These calculated values have been blurred a little, so none is exact.

The approximate r2SCAN prediction for the binding energy (positive if they attract) (Li_Zn(-1) + Sn_Zn(+2) → Li_Zn–Sn_Zn(+1)) of zinc-site lithium complexed with zinc-site tin in wurtzite zinc(II) oxide (P6_3mc) (remark: Li_Zn probably holds its hole too weakly here) is 0.90 eV.
For the binding energy (positive if they attract) (P_Ge(+1) + v_Ge(0) → P_Ge–v_Ge(+1)) of P on Ge's site next to a vacancy of Ge in α-quartz GeO2 (P3121) (remark: the host may rearrange around P_Ge–v_Ge(+1); P_Ge–v_Ge can rearrange into a lower defect; v_Ge can rearrange into a lower defect), approximate r2SCAN yields 1.7 eV.
For boron-site beryllium complexed with boron-site silicon in cubic boron arsenide, the binding energy (positive if they attract) (Fermi level at mid-gap) at the approximate HSE06 level of theory is about 0.2 eV.
The entry for silicon-site phosphorus complexed with silicon-site phosphorus in α-quartz silicon dioxide records the approximate PBE0 binding energy (positive if they attract) (P_Si(+1) + P_Si(+1) → P_Si–P_Si(+2)) as -1.60 eV.
Method: approximate r2SCAN; property: binding energy (positive if they attract) (P_Ge(+1) + v_O(0) → P_Ge–v_O(+1)); structure: germanium-site phosphorus complexed with an oxygen vacancy in quartz-type germania; value: about -1.17 eV.
Using approximate HSE06, we find that the binding energy (positive if they attract) (Fermi level at the conduction band's bottom) for a nitrogen antisite on the boron site complexed with a nitrogen antisite on the boron site in hexagonal boron nitride (remark: the host may rearrange around N_B–N_B(-1); the host may rearrange around N_B(-1)) is 0.5 eV.
With the approximate HSE06 functional, the binding energy (positive if they attract) (Fermi level at mid-gap) for gallium-site zinc complexed with hydrogen in an interstitial position in zinc-blende gallium(III) arsenide (F-43m) works out to about 0.6 eV.
If approximate HSE06 is used for indium-site silicon complexed with hydrogen in an interstitial position in zinc-blende indium(III) phosphide, the resulting binding energy (positive if they attract) (Si_In(+1) + H_i(+1) → Si_In–H_i(+2)) is about 0.08 eV.
Entry for gallium-site lithium complexed with gallium-site tin in monoclinic gallium(III) oxide: approximate r2SCAN binding energy (positive if they attract) (Li_Ga(-2) + Sn_Ga(+1) → Li_Ga–Sn_Ga(-1)) = about 0.62 eV.
Q: What is the approximate HSE06 binding energy (positive if they attract) (Sc_Hf(+1) + Y_Hf(+1) → Sc_Hf–Y_Hf(+2)) for hafnium-site scandium complexed with hafnium-site yttrium in m-hafnia (remark: the host may rearrange around Sc_Hf–Y_Hf(+2); the host may rearrange around Sc_Hf(+1); the host may rearrange around Y_Hf(+1))? A: 1.04 eV.
Question: For a vacancy of O next to a vacancy of Y in cubic Y2O3 (Ia-3), what is the binding energy (positive if they attract) (v_O(+1) + v_Y(-3) → v_O–v_Y(-2)) in approximate PBE0? Answer: about 1.66 eV.
Here the binding energy (positive if they attract) (Fermi level at the conduction band's bottom) for silicon-site antimony complexed with silicon-site antimony in zinc-blende Si0.5Ge0.5 (ordered alloy) is given by approximate HSE06 as about -0.78 eV.
The approximate HSE06 functional places the binding energy (positive if they attract) (Al_In(0) + Ga_In(0) → Al_In–Ga_In(0)) for Al on In's site next to Ga on In's site in bixbyite In2O3 (Ia-3) at -0.57 eV.
The approximate r2SCAN number for the binding energy (positive if they attract) (C_N(-1) + v_B(-2) → C_N–v_B(-3)) of nitrogen-site carbon complexed with a boron vacancy in hexagonal boron nitride (remark: C_N–v_B(-3) may not be converged; C_N–v_B can rearrange into a lower defect; v_B can rearrange into a lower defect) is -0.76 eV.
The approximate HSE06 result for the binding energy (positive if they attract) (Fermi level at the conduction band's bottom) of an arsenic antisite on the gallium site complexed with hydrogen in an interstitial position in zinc-blende gallium(III) arsenide (F-43m) is about 1.28 eV.
